# Approximate values from a learned model for materials that may not exist (not first-principles results)

Calculations on a Ru(0001) coating on Al-terminated Ti2AlC(0001) with ML-r2SCAN+rVV10 (remark: this method failed a lab check) yield a work of separation W_sep of 4.7 J/m^2.

With ML-r2SCAN+rVV10, we obtain for an Os(0001) coating on MgWO4(−111) (remark: this method failed a lab check) a work of separation W_sep of 1.2 J/m^2.